Estimated by a model fitted to DFT

We ran ML-predicted HSE06 on an Al_Ge-B_Ge pair in alpha-quartz GeO2 (remark: shallow levels aren't counted) and found that its charge-state transition level (+/0) under the CBM is 4.65 eV.
When Li on Mg's site next to interstitial N in MgO [Fm-3m] is calculated with ML-HSE06 (remark: shallow levels aren't counted), the charge-state transition level (-/2-) referenced to the VBM is 3.79 eV.
We ran ML-estimated HSE06 on Cl on O's site next to interstitial O in bixbyite In2O3 [Ia-3] and found that its binding energy E_b (E_F at midgap, > 0 is attractive) is 0.04 eV.
We ran ML-predicted HSE06 on a vacancy of Ga next to interstitial Be in wurtzite GaN [P63mc] and found that its binding energy E_b (V_Ga′′′ + Be_i^•• -> (V_Ga-Be_i)′, > 0 is attractive) is 5.42 eV.
When a B_Ge-Cl_i pair in Ge-I is calculated with surrogate HSE06, the binding energy E_b (B_Ge′ + Cl_i^• -> (B_Ge-Cl_i)^×, > 0 is attractive) is 0.67 eV.
When interstitial Mo diffusion in zinc blende CdTe [F-43m] (q = +4) is calculated with ML-estimated r2SCAN, the migration barrier is 1.24 eV.
When a F_O-Zn_Be pair in wurtzite BeO [P6_3mc] is calculated with ML-predicted HSE06, the binding energy E_b (E_F at midgap, > 0 is attractive) is 0.28 eV.
When a Nb_Sc-Re_Sc pair in cubic Sc2O3 is calculated with ML-estimated HSE06 (remark: shallow levels aren't counted), the charge-state transition level (+/0) referenced to the VBM is 4.19 eV.
When a Hf_Ca-V_F pair in CaF2 [Fm-3m] is calculated with ML-predicted HSE06, the binding energy E_b (Hf_Ca′ + V_F′ -> (Hf_Ca-V_F)′′, > 0 is attractive) is 0.38 eV.
When interstitial Cu diffusion in rhombohedral LaAlO3 [R-3c] (q = 0) is calculated with ML-predicted r2SCAN, the migration barrier is 1.23 eV.
We ran ML-HSE06 on Ti on Ga's site next to Ti on Ga's site in beta-Ga2O3 [C2/m] and found that its binding energy E_b (E_F at the CBM, > 0 is attractive) is 0 eV.
We ran ML-predicted HSE06 on a Li_Zr-W_Zr pair in monoclinic ZrO2 [P2_1/c] and found that its binding energy E_b (neutral pair from neutral constituents, > 0 is attractive) is 4.59 eV.
When a Li_Hf-Ti_Hf pair in ferroelectric orthorhombic HfO2 is calculated with ML-HSE06, the binding energy E_b (Li_Hf′′′ + Ti_Hf′ -> (Li_Hf-Ti_Hf)′′′′, > 0 is attractive) is -0.32 eV.
We ran ML-predicted HSE06 on B on Zn's site next to a vacancy of O in wurtzite ZnO and found that its binding energy E_b (B_Zn^• + V_O^× -> (B_Zn-V_O)^•, > 0 is attractive) is -0.21 eV.
When an As_Al-Fe_Al pair in alpha-Al2O3 [R-3c] is calculated with surrogate HSE06, the binding energy E_b (As_Al^•• + Fe_Al^• -> (As_Al-Fe_Al)^•••, > 0 is attractive) is -0.74 eV.
We ran estimated HSE06 on a Cl_N-Zn_Al pair in wurtzite AlN [P6_3mc] (remark: shallow levels aren't counted) and found that its charge-state transition level (+/-) referenced to the VBM is 5.24 eV.
When a B_N-P_B pair in hexagonal BN is calculated with ML-estimated HSE06, the binding energy E_b (B_N′′ + P_B^× -> (B_N-P_B)′′, > 0 is attractive) is 2.79 eV.
We ran surrogate HSE06 on N on Si's site next to interstitial Li in β-Si3N4 [P63/m] and found that its binding energy E_b (E_F at the VBM, > 0 is attractive) is -0.17 eV.
We ran estimated r2SCAN on diffusion of C-site Bi via C vacancies in 4H-SiC [P6_3mc] (q = 0) and found that its migration barrier is 5.72 eV.
When an Y_Zr-Zn_Hf pair in HfZrO4 [Pc] (an ordered alloy) is calculated with estimated HSE06 (remark: shallow levels aren't counted), the charge-state transition level (-/3-) referenced to the VBM is 1.49 eV.
We ran surrogate HSE06 on a Mg_Si-P_Ge pair in zinc blende SiGe [F-43m] (an ordered alloy) and found that its binding energy E_b (Mg_Si′ + P_Ge^• -> (Mg_Si-P_Ge)^×, > 0 is attractive) is 1.08 eV.
When diffusion of C-site Pd via C vacancies in diamond-cubic C [Fd-3m] (q = +1) is calculated with ML-estimated HSE06, the migration barrier is 8.41 eV.
We ran ML-predicted HSE06 on a B_In-P_In pair in zinc blende InP [F-43m] and found that its binding energy E_b (B_In^× + P_In^× -> (B_In-P_In)^×, > 0 is attractive) is 0.22 eV.
We ran ML-predicted r2SCAN on Cu migration by the interstitial mechanism in Si2N2O [Cmc21] (orthorhombic, charge +2) and found that its migration barrier is 0.46 eV.
When F on As's site next to Hf on Ga's site in zinc-blende GaAs [F-43m] is calculated with ML-HSE06, the binding energy E_b (F_As′′ + Hf_Ga^• -> (F_As-Hf_Ga)′, > 0 is attractive) is 1.59 eV.
When interstitial Fe diffusion in zinc blende ZnSe [F-43m] (q = +2) is calculated with estimated r2SCAN, the migration barrier is 0.54 eV.
When diffusion of As-site Cl via As vacancies in zinc blende AlAs [F-43m] (q = +1) is calculated with ML-HSE06, the migration barrier is 2.62 eV.
We ran surrogate r2SCAN on interstitial Ga diffusion in bulk 2H-WS2 [P6_3/mmc] (q = +3) and found that its migration barrier is 1.3 eV.
We ran ML-HSE06 on a defect pair of Re incorporated on the Sn sublattice and vanadium at an interstitial site in romarchite (SnO) and found that its binding energy E_b (E_F at the CBM, > 0 is attractive) is 0.5 eV.
When diffusion of Zn-site Be via Zn vacancies in zinc blende ZnS [F-43m] (q = -2) is calculated with surrogate r2SCAN, the migration barrier is 1.51 eV.
We ran surrogate r2SCAN on diffusion of O-site Si via O vacancies in bixbyite Y2O3 [Ia-3] (q = 0) and found that its migration barrier is 2.52 eV.
When a Ge_Si-Cu_i pair in quartz (SiO2) [P3_221] is calculated with surrogate HSE06, the binding energy E_b (Ge_Si^× + Cu_i^•• -> (Ge_Si-Cu_i)^••, > 0 is attractive) is 0.04 eV.